According to an ML model of a dielectric-dependent hybrid with spin–orbit coupling, the interface of SrHfO$_{3}$ with La$_{x}$Bi$_{1-x}$ScO$_{3}$ (x = 0.5) grown on Ba$_{0.5}$Ca$_{0.5}$HfO$_{3}$(001) (remark: this method failed a lab check) has a valence band offset of SrHfO$_{3}$ with respect to La$_{0.5}$Bi$_{0.5}$ScO$_{3}$ of -1.21 eV.
According to an ML model of a dielectric-dependent hybrid with spin–orbit coupling, Sr0.5Ca0.5SnO3/Ba0.5Pb0.5Sn0.25Ti0.75O3 on SrTiO3(001) (remark: this method failed a lab check) has a valence band offset of Sr$_{0.5}$Ca$_{0.5}$SnO$_{3}$ with respect to Ba$_{0.5}$Pb$_{0.5}$Sn$_{0.25}$Ti$_{0.75}$O$_{3}$ of -1.54 eV.
According to an ML model of a dielectric-dependent hybrid with spin–orbit coupling, the interface of KTaO$_{3}$ with Ba$_{0.5}$Pb$_{0.5}$Hf$_{0.25}$Ti$_{0.75}$O$_{3}$ grown on SrTiO$_{3}$(001) (remark: this method failed a lab check) has a valence band offset of KTaO$_{3}$ with respect to Ba$_{0.5}$Pb$_{0.5}$Hf$_{0.25}$Ti$_{0.75}$O$_{3}$ of -1.07 eV.
According to an ML model of a dielectric-dependent hybrid with spin–orbit coupling, the interface of KTaO$_{3}$ with NaNb$_{x}$Sb$_{1-x}$O$_{3}$ (x = 0.75) grown on SrSnO$_{3}$(001) (remark: this method failed a lab check) has a valence band offset of KTaO$_{3}$ with respect to NaNb$_{0.75}$Sb$_{0.25}$O$_{3}$ of -0.01 eV.
According to an ML model of a dielectric-dependent hybrid with spin–orbit coupling, the interface of AgNbO$_{3}$ with LaGaO$_{3}$ grown on SrTiO$_{3}$(001) (remark: this method failed a lab check) has a valence band offset of AgNbO$_{3}$ with respect to LaGaO$_{3}$ of 1.02 eV.
At the ML model of a dielectric-dependent hybrid with spin–orbit coupling level, the interface of KTa$_{x}$Nb$_{1-x}$O$_{3}$ (x = 0.25) with Ca$_{0.5}$Pb$_{0.5}$Zr$_{0.5}$Sn$_{0.5}$O$_{3}$ grown on PrScO$_{3}$(001) (remark: this method failed a lab check) shows a valence band offset of KTa$_{0.25}$Nb$_{0.75}$O$_{3}$ with respect to Ca$_{0.5}$Pb$_{0.5}$Zr$_{0.5}$Sn$_{0.5}$O$_{3}$ of -0.73 eV.
According to an ML model of a dielectric-dependent hybrid with spin–orbit coupling, AgNbO3/Ba0.5Pb0.5ZrO3 on SrTiO3(001) (remark: this method failed a lab check) has a valence band offset of AgNbO$_{3}$ with respect to Ba$_{0.5}$Pb$_{0.5}$ZrO$_{3}$ of 0.09 eV.
At the ML model of a dielectric-dependent hybrid with spin–orbit coupling level, the interface of Y$_{x}$La$_{1-x}$ScO$_{3}$ (x = 0.5) with LaAl$_{x}$Y$_{1-x}$O$_{3}$ (x = 0.5) grown on BaSn$_{0.25}$Ti$_{0.75}$O$_{3}$(001) (remark: this method failed a lab check) shows a valence band offset of Y$_{0.5}$La$_{0.5}$ScO$_{3}$ with respect to LaAl$_{0.5}$Y$_{0.5}$O$_{3}$ of 0.00 eV.